amorphous SrO–La₂O₃–HfO₂ (72.2 mol% SrO, 18.3 mol% La₂O₃, 9.5 mol% HfO₂) was studied in ML-r2SCAN+rVV10 (remark: a learned potential made the glass), where its formation energy relative to the pure elements equals -3.27 eV atom⁻¹.
amorphous SiO₂–B₂O₃–Li₂O (74.2 mol% SiO₂, 23.9 mol% B₂O₃, 1.9 mol% Li₂O) was studied in ML-r2SCAN+rVV10 (remark: a learned potential made the glass), where its formation energy relative to the pure elements equals -2.81 eV atom⁻¹.